Estimates, from a fitted model

Columns: ML-estimated E_g [electron volts]; ML-estimated incompressibility [GPa]
P₀.₇₅Cu₀.₂₅OsS is 1.47 189
Li₂CaGeSe₄ is 2.49 36.2
Zr₀.₁₂Ta₁.₈₈N₃.₀₃O₀.₁₂ is 1.70 284
Bi₂SeS₆ is 1.14 32.5
BaY₀.₈Fe₁.₂PtO₅ is 1.52 135
Cs₂K₀.₁In₀.₉AgBr₆ is 2.35 24.7
Zn₀.₉Cd₀.₁S is 3.39 75
SrMn(SiO₃)₂ is 5.12 93
K3Al3Ge7Se20 is 2.40 23.9
CuIn₀.₀₅Ga₀.₉₅S₁.₈₈Se₀.₁₂ is 2.31 87
V₀.₈Sb₀.₂O₂ is 1.05 119
K₂InNaBr₆ is 3.40 16.2
ZnBiClO₂ is 3.17 51
Sr₃BiAs₀.₇₅P₂.₂₅O₁₂ is 3.87 82
GeAs₆Te₉.₂S₀.₈ is 0.67 37.0
Rb₂Zn₃Ni₂Se₆ is 1.19 28.7
Na₂SiIn₂Se₆ is 2.64 23.0
SrAl₂OsSe₆ is 1.47 37.1
Cs₂SbF₆ is 2.31 16.2
NaRb2F7 is 3.22 21.8
Pb₂Ir₀.₈₅Pd₀.₁₅S₆ is 0.89 43.2
WSe2O9 is 3.72 27.3
Ca3Si0.97Ge0.03Cl2O4 is 6.39 68
Ti₃GaFe₆AgO₁₄ is 1.68 157
YNiO₂ is 1.48 132
EuSc₆Bi₄S₁₆ is 1.16 60
Ca₆Zn₂PtN₆ is 1.20 94
As6Bi3La3MoO26 is 3.37 95
Sr₂ZnO₂In₂Se₂ is 1.65 53
Y₀.₁Bi₁.₉O₃ is 3.05 63
Tl₂BiSbO₅ is 2.49 46.2
PdOS is 1.34 45.8